Surrogate-model predictions

SiSe$_{2}$(010)/cubic GeTe(110) interface; surrogate r2SCAN+rVV10; work of separation 0.22 J/m²
Fdd2 PtF4(010) on Pm-3m SrMnO3(111); surrogate r2SCAN+rVV10; work of separation 2.27 J/m²